These calculated values have been blurred a little, so none is exact

Compound & Space group & System & Functional & Remark & Result \\
\hline
In$_2$O$_3$ (diindium trioxide) & Ia$\bar{3}$, cubic & ruthenium hopping between interstitial positions, bixbyite, net charge +4, unpaired electrons: 2 & approximate DFT-r2SCAN & The lowest form's or the saddle's largest moves, in the smaller cell and then in HSE06, add up to over 0.8 Å, so HSE06's value is less sure & energy barrier for three-dimensional migration 2.35 eV \\
α-aluminum(III) oxide & R$\bar{3}$c, rhombohedral & ($\mathrm{Y_{Al}}$ + $\mathrm{N_{O}}$) complex & approximate DFT-HSE06 & - & E$_{bind}$ ($\mathrm{N_{O}}^{+}$ + $\mathrm{Y_{Al}}^{0}$ → ($\mathrm{N_{O}}$–$\mathrm{Y_{Al}}$)$^{+}$, energy released on pairing) 0.26 eV \\
beta-trisilicon tetranitride & - & ($\mathrm{Si_{N}}$ + $\mathrm{Mg_{Si}}$) complex & approximate DFT-HSE06 & - & donor ionization energy (+/0) 2.87 eV \\
wurtzite gallium mononitride & - & ($\mathrm{N_{i}}$ + $\mathrm{B_{Ga}}$) complex & approximate DFT-HSE06 & - & E$_{bind}$ (n-type limit, E$_F$ = E$_c$, energy released on pairing) 1.57 eV \\
4H-carborundum & - & ($\mathrm{V_{C}}$ + $\mathrm{As_{Si}}$) complex & approximate DFT-HSE06 & - & E$_{bind}$ (neutral defects, energy released on pairing) 2.89 eV \\
α-quartz silicon(IV) oxide & P3$_2$21, trigonal & ($\mathrm{Cu_{i}}$ + $\mathrm{N_{O}}$) complex & approximate DFT-HSE06 & - & E(2+/+) - E$_{VBM}$ 0.68 eV \\
m-zirconium(IV) oxide & - & ($\mathrm{V_{O}}$ + $\mathrm{F_{O}}$) complex & approximate DFT-HSE06 & - & E(3+/2+) - E$_{VBM}$ 4.12 eV \\
diamond-cubic germanium & Fd$\bar{3}$m, cubic & ($\mathrm{V_{Ge}}$ + $\mathrm{V_{Ge}}$) complex & approximate DFT-HSE06 & v_Ge–v_Ge(0) may not be converged & E$_{CBM}$ - E(0/2-) 0.4 eV \\